MoSi2(101)/Ge(110) was studied in ML-r²SCAN+rVV10 (remark: this method failed a lab check), where its W_sep equals 2.20 J/m2.
Ti2Al4Zn6GaSi2 (P1) was studied in ML-r2SCAN, where its formation enthalpy equals -0.19 eV atom⁻¹.
RbSi2Ti3O9 (P-3m1) was studied in ML-r2SCAN, where its bulk modulus B_0 equals 122 GPa.
Within ML-r2SCAN, K2Au2TiTe4(110) surface (P42/mcm) is found to have an ionization energy of 3.86 eV.
Within ML-r²SCAN+rVV10 with HSE06 band edges, a Cd(0001)/Al2O3(01−12) (corundum type) stack is found to have an E_c − E_F at the interface of 3.72 eV.
Within ML-r²SCAN+rVV10, amorphous Ta91Ba9 oxide (remark: a learned potential made the glass) is found to have a material density of 7.38 g/cm³.
Within ML-HSE06, MgTiMoO6 (P42nm) is found to have a predicted VBM–CBM gap of 2.79 eV.
BaTa4B4 (P42/n) was studied in ML-r2SCAN, where its predicted VBM–CBM gap equals 0.00 eV.
Within ML-HSE06 + spin-orbit coupling, In0.5Al0.0625Ga0.4375As/AlAs0.9375Sb0.0625 on GaAs0.5Sb0.5(001) (remark: this method failed a lab check) is found to have an E_c(AlAs0.9375Sb0.0625) - E_c(In0.5Al0.0625Ga0.4375As) of 0.55 eV.
non-crystalline La19.5Y14.8Si2.7Hf2O60.9 was studied in ML-r²SCAN+rVV10 (remark: a learned potential made the glass), where its tensile modulus equals 91 GPa.
Within ML-r²SCAN+rVV10, non-crystalline Ge12.8Ta9.9Si7.4La1.9O68 (remark: a learned potential made the glass) is found to have a tensile modulus of 65 GPa.
The (100) surface of MgGeO3 (C2/c) was studied in ML-r2SCAN, where its ionization energy equals 6.96 eV.
CuZnSnO4(101) surface (Imma) (from the bulk band edges) was studied in ML-HSE06, where its ionization energy equals 5.97 eV.
Within ML-r²SCAN with HSE06 band edges, a Hf2Ni contact on InP(001) (remark: this method failed a lab check) is found to have an E_c − E_F at the interface of 0.31 eV.
Within ML-r²SCAN with HSE06 band edges, a BeCu contact on β-Ga2O3(100) (remark: this method failed a lab check) is found to have an E_c − E_F at the interface of 0.04 eV.
Within ML-r2SCAN, LaCa2Pt9 (R-3m) is found to have a plasma frequency of 3.41 eV.